Compound, Functional, Result
P6422 tantalum disilicide (0001) grown on P6/mmm hafnium diboride (10-11), ML-r2SCAN+rVV10, Φ(TaSi2) − Φ(HfB2) -0.04 eV
Fm-3m Rh(111) on Fm-3m Cu(111), ML-r2SCAN+rVV10, Φ(Rh) − Φ(Cu) 0.27 eV
Pm-3m nickel monoaluminide (110) grown on P-3m1 hafnium ditelluride (0001), ML-r2SCAN+rVV10, Φ(NiAl) − Φ(HfTe2) 0.10 eV
P6/mmm tantalum diboride (10-12) grown on P42/mnm dititanium nitride (110), ML-r2SCAN+rVV10, Φ(TaB2) − Φ(Ti2N) 0.95 eV
P63/mmc manganese antimonide (10-10) grown on P63/mcm pentatitanium trisilicide (10-10), ML-r2SCAN+rVV10, Φ(MnSb) − Φ(Ti5Si3) 1.02 eV
I4/mmm TiAl3(001) on P63/mmc PtSn(10-11), ML-r2SCAN+rVV10, Φ(TiAl3) − Φ(PtSn) -0.56 eV
I4/mcm dinickel boride (101) grown on Fm-3m cobalt(100), ML-r2SCAN+rVV10, Φ(Ni2B) − Φ(Co) 0.49 eV
Fm-3m PtIn2(111) grown on P4/mbm Mo3B2(110), ML-r2SCAN+rVV10, Φ(PtIn2) − Φ(Mo3B2) -0.69 eV
C2/m Ta2Te3(20-1) grown on I4/mcm titanium diantimonide (112), ML-r2SCAN+rVV10, Φ(Ta2Te3) − Φ(TiSb2) 0.28 eV
Pm-3m TmAu(110) grown on P-6m2 tungsten carbide (10-10), ML-r2SCAN+rVV10, Φ(TmAu) − Φ(WC) -1.95 eV
P4/nmm TaMoN(001) grown on C2 Ni5Ge3(100), ML-r2SCAN+rVV10, Φ(TaMoN) − Φ(Ni5Ge3) -2.11 eV
P4/mbm Ta3B2(100) on P6/mmm LaCu2(10-11), ML-r2SCAN+rVV10, Φ(Ta3B2) − Φ(LaCu2) 0.76 eV
Fd-3m SrPd2(100) grown on P63/mmc ruthenium(10-10), ML-r2SCAN+rVV10, Φ(SrPd2) − Φ(Ru) -1.08 eV
P63/mmc titanium(10-10) grown on P63/mmc magnesium(0001), ML-r2SCAN+rVV10, Φ(Ti) − Φ(Mg) 0.13 eV
Im-3m cesium(110) grown on I4/mcm dizirconium silicide (101), ML-r2SCAN+rVV10, Φ(Cs) − Φ(Zr2Si) -1.27 eV
P6422 tantalum disilicide (0001) grown on Fm-3m PtIn2(111), ML-r2SCAN+rVV10, Φ(TaSi2) − Φ(PtIn2) 0.05 eV
Pm-3m LaZn(100) on I4/mcm Pt3Ge(101), ML-r2SCAN+rVV10, Φ(LaZn) − Φ(Pt3Ge) -1.94 eV
P4/mmm FeNi(101) on Cmcm NiB(110), ML-r2SCAN+rVV10, Φ(FeNi) − Φ(NiB) 0.22 eV
P-62m Yb3Si5(10-11) grown on Fd-3m NdMg2(110), ML-r2SCAN+rVV10, Φ(Yb3Si5) − Φ(NdMg2) 0.75 eV
P63/mmc lanthanum(0001) grown on Cmcm Zr3AlN(001), ML-r2SCAN+rVV10, Φ(La) − Φ(Zr3AlN) -0.42 eV
Pnma cobalt monoboride (110) grown on Pa-3 palladium diantimonide (100), ML-r2SCAN+rVV10, Φ(CoB) − Φ(PdSb2) 0.58 eV
Pnma Pt2Ge3(001) grown on Pm-3n Ti3Ni(100), ML-r2SCAN+rVV10, Φ(Pt2Ge3) − Φ(Ti3Ni) 0.80 eV
I4/mmm NbGa3(001) on P21/m ZrTe3(001), ML-r2SCAN+rVV10, Φ(NbGa3) − Φ(ZrTe3) -0.52 eV
C2/m TaAs2(20-1) on Fm-3m LaS(100), ML-r2SCAN+rVV10, Φ(TaAs2) − Φ(LaS) 3.09 eV
Fm-3m LaS(100) on Pm-3n V3Si(100), ML-r2SCAN+rVV10, Φ(LaS) − Φ(V3Si) -1.94 eV
I-4 Ti3Ge(101) grown on P63/mmc technetium(0001), ML-r2SCAN+rVV10, Φ(Ti3Ge) − Φ(Tc) -0.84 eV
"Pm-3m Ti3AlN(111) on P6/mmm ZrB2(0001), fit 3", ML-r2SCAN+rVV10, Φ(Ti3AlN) − Φ(ZrB2) -1.13 eV
"I4/mmm indium(101) grown on Fm-3m gold(111), coincidence cell 2", ML-r2SCAN+rVV10, Φ(In) − Φ(Au) -1.27 eV
Im-3m sodium(110) grown on Pmmn Cu3Sn(100), ML-r2SCAN+rVV10, Φ(Na) − Φ(Cu3Sn) -1.80 eV
Im-3m Na(111) on C2/m CuAl(11-2), ML-r2SCAN+rVV10, Φ(Na) − Φ(CuAl) -1.81 eV
Pm-3m ScRh3(100) grown on Fm-3m yttrium monoselenide (100), ML-r2SCAN+rVV10, Φ(ScRh3) − Φ(YSe) 2.31 eV
Pm-3n V3Sb(100) grown on Fd-3m LaMg2(111), ML-r2SCAN+rVV10, Φ(V3Sb) − Φ(LaMg2) 0.41 eV